Er2Co12P7 in #174 by ML-r2SCAN meta-GGA => ω_p 1.42 eV
Ta6Nb6B13C2 in Immm by ML-r2SCAN meta-GGA => ω_p 4.86 eV
BaPd2SnSb in #129 by ML-r2SCAN meta-GGA => ω_p 4.42 eV
Zr3AlSiGe in #70 by ML-r2SCAN meta-GGA => ω_p 3.01 eV
Zr4SiTe2 in #140 by ML-r2SCAN meta-GGA => ω_p 2.23 eV
W6AuO12 in R-3 by ML-r2SCAN meta-GGA => ω_p 0.97 eV
BaCu2Sb2 in Pbcn by ML-r2SCAN meta-GGA => ω_p 3.38 eV
Th4GeAs3 in #65 by ML-r2SCAN meta-GGA => Drude plasma frequency calculated with r2SCAN 4.05 eV
Ca7YSc16Zn3Pd21 in #21 by ML-r2SCAN meta-GGA => ω_p 3.37 eV
ZrTi2B4 in Immm by ML-r2SCAN meta-GGA => ω_p 3.90 eV
SrCuSn3 in #107 by ML-r2SCAN meta-GGA => ω_p 5.15 eV
CaYAl6 in #123 by ML-r2SCAN meta-GGA => ω_p 5.51 eV
Pd2CuAs in Fm-3m by ML-r2SCAN meta-GGA => ω_p 6.09 eV
SrNiBi in #74 by ML-r2SCAN meta-GGA => ω_p 3.27 eV
Ca2Pd6GeB in #166 by ML-r2SCAN meta-GGA => ω_p 3.49 eV
In3RhPt in I-4 by ML-r2SCAN meta-GGA => ω_p 4.43 eV
MoGa6 in #63 by ML-r2SCAN meta-GGA => ω_p 3.33 eV
vanadium ditelluride (VTe2) in #12 by ML-r2SCAN meta-GGA => ω_p 2.31 eV
CaSc3Ga8Ni9Pd3 in P6/mmm by ML-r2SCAN meta-GGA => ω_p 3.64 eV
La2Zn7Sn in P-4m2 by ML-r2SCAN meta-GGA => ω_p 4.42 eV
Cr2Mg3Ru4 in C2/m by ML-r2SCAN meta-GGA => ω_p 2.58 eV
Hf6PtSb2 in #189 by ML-r2SCAN meta-GGA => ω_p 3.49 eV
LaZn2Ni in #63 by ML-r2SCAN meta-GGA => ω_p 3.83 eV
VFeNi6 in #123 by ML-r2SCAN meta-GGA => ω_p 2.59 eV